* Sc2Se2S (space group Cmcm): ML-r2SCAN meta-GGA vibrational free energy (100 K) 30 meV/atom
* C$_{6}$H$_{2}$Cl$_{3}$I (space group P2$_{1}$/c): ML-r2SCAN+rVV10 vibrational free energy (100 K) 138 meV/atom
* MgGe(PO$_{4}$)$_{2}$ (space group C2/m): ML-r2SCAN meta-GGA vibrational free energy (100 K) 97 meV/atom
* Zr12Ti14Al3 (space group R-3): ML-r2SCAN meta-GGA vibrational free energy (100 K) 29 meV/atom
* BaPt3P (space group P4/nmm): ML-r2SCAN meta-GGA vibrational free energy (100 K) 16 meV/atom
* CsBF4 (space group Pnma): ML-r2SCAN+rVV10 vibrational free energy (100 K) 65 meV/atom
* Sc$_{7}$BS$_{12}$ (space group R3): ML-r2SCAN meta-GGA vibrational free energy (100 K) 43 meV/atom
* BaV$_{2}$FeSi$_{2}$O$_{9}$ (space group C2): ML-r2SCAN+U vibrational free energy (100 K) 77 meV/atom
* Ca2AcYAl6O14 (space group Cm): ML-r2SCAN meta-GGA vibrational free energy (100 K) 77 meV/atom
* Ag$_{4}$TiS$_{4}$ (silver titanium sulfide) (space group I$\bar{4}$2m): ML-r2SCAN+rVV10 vibrational free energy (100 K) 24 meV/atom
* CaH2V2O7 (space group C2/c): ML-r2SCAN meta-GGA vibrational free energy (100 K) 110 meV/atom
* LaHf$_{4}$AsIr$_{2}$Pt$_{3}$ (space group P1): ML-r2SCAN meta-GGA vibrational free energy (100 K) 15 meV/atom
* Ba$_{2}$PtP (barium platinum phosphide) (space group Fm$\bar{3}$m): ML-r2SCAN+rVV10 vibrational free energy (100 K) 8 meV/atom
* CaNi$_{2}$O$_{2}$ (calcium nickel oxide) (space group I4$_{1}$/amd): ML-r2SCAN meta-GGA vibrational free energy (100 K) 52 meV/atom
* Ra$_{3}$MgTaNbO$_{9}$ (space group P3m1): ML-r2SCAN meta-GGA vibrational free energy (100 K) 54 meV/atom
* intermetallic NiIn$_{2}$ (space group Fm$\bar{3}$m): ML-r2SCAN meta-GGA vibrational free energy (100 K) 18 meV/atom